ML estimates for possibly hypothetical materials:

With ML-r2SCAN+rVV10, we obtain for LaTiSbO₆ (space group P312) a B_0 of 150 GPa.
Calculations on RbNb₂SbO₈ (space group P3m1) with ML-r2SCAN+rVV10 yield a B_0 of 75 GPa.
With ML-r2SCAN, we obtain for MnV₆Fe₆Si₃ (space group Pmmm) a B_0 of 178 GPa.
With ML-r2SCAN+rVV10, we obtain for TbIn₂CuSnS₆ (space group P222₁) a B_0 of 69 GPa.